Estimated by a model fitted to DFT

estimated r2SCAN+rVV10 run on Co2MnGe (100) [Fm-3m] grown on zinc antimonate (100) [P4_2/mnm] (remark: this method failed a lab check: work of separation) finished: ideal work of separation = 2.87 J m⁻²
estimated r2SCAN+rVV10 run on HoMg (110) [Pm-3m] grown on Hf2Ge (112) [I4/mcm] finished: ideal work of separation = 2.66 J m⁻²
estimated r2SCAN+rVV10 run on niobium arsenide (101) [I4_1md] grown on zirconium pentatelluride (010) [Cmcm] finished: ideal work of separation = 0.74 J m⁻²
estimated r2SCAN+rVV10 run on LiGa (111) [Fd-3m] grown on NbPd3 (001) [I4/mmm] finished: ideal work of separation = 2.53 J m⁻²
estimated r2SCAN+rVV10 run on Mg2NF (101) [I4_1/amd] grown on zinc tungstate (111) [P2/c] finished: ideal work of separation = 0.78 J m⁻²
estimated r2SCAN+rVV10 run on P4/mmm SrNb4O6(001) on P63/mmc AuSn(10-10) finished: ideal work of separation = 1.08 J m⁻²
estimated r2SCAN+rVV10 run on Im-3m Li(100) on Cmcm FeAl6(100) finished: ideal work of separation = 1.82 J m⁻²
estimated r2SCAN+rVV10 run on SrGa4 (112) [I4/mmm] grown on LaRh2 (100) [Fd-3m] finished: ideal work of separation = 2.58 J m⁻²
estimated r2SCAN+rVV10 run on P6/mmm YbSi2(11-21) on I41md TaP(103) finished: ideal work of separation = 1.93 J m⁻²
estimated r2SCAN+rVV10 run on SrTl (111) [Pm-3m] grown on praseodymium hexaboride (111) [Pm-3m] finished: ideal work of separation = 1.47 J m⁻²
estimated r2SCAN+rVV10 run on niobium arsenide (001) [I4_1md] grown on CaIn2P2 (0001) [P6_3/mmc] (remark: this method failed a lab check: work of separation) finished: ideal work of separation = 2.86 J m⁻²
estimated r2SCAN+rVV10 run on PtIn2 (110) [Fm-3m] grown on zinc germanium phosphide (110) [I-42d] (remark: this method failed a lab check: work of separation) finished: ideal work of separation = 1.38 J m⁻²
estimated r2SCAN+rVV10 run on HfIr3 (100) [Pm-3m] grown on LaCuO3 (01-12) [R-3c] finished: ideal work of separation = 6.21 J m⁻²
estimated r2SCAN+rVV10 run on Fm-3m Cu(100) on Fd-3m MgIn2S4(100) (remark: this method failed a lab check: work of separation) finished: ideal work of separation = 1.43 J m⁻²
estimated r2SCAN+rVV10 run on YNiBi (100) [F-43m] grown on rubidium calcium fluoride (110) [Pm-3m] finished: ideal work of separation = 0.94 J m⁻²
estimated r2SCAN+rVV10 run on nickel(II) sulfide (11-20) [R3m] grown on Ti5Te4 (110) [I4/m] finished: ideal work of separation = 1.06 J m⁻²